# Output of a DFT surrogate for possibly hypothetical materials

With ML-r2SCAN, we obtain for FeMo2Si6 (space group No. 21) a sunlight absorbed by an opaque piece of 52.9 %. With ML-r2SCAN, we obtain for Ir2Sr2Ge (space group No. 71) a sunlight absorbed by an opaque piece of 50.5 %.